Correction: the ML-estimated polycrystalline bulk modulus of CaZn2In6Ga2Sb10 is 54 GPa. Right, the ML-estimated bulk modulus of Ho2Ta3Fe5O18 is 150 GPa. Inset: Rb2H4CuO2F4; ML-estimated compression modulus = 30.7 gigapascals. Co2.54Mn0.46Ga's ML-estimated bulk modulus is 120 GPa. Figure 3. Structure of NdGaGe, whose ML-estimated bulk modulus is 93 GPa. The ML-estimated bulk modulus of Ca0.09Ce2.91Mn equals 28.4 GPa.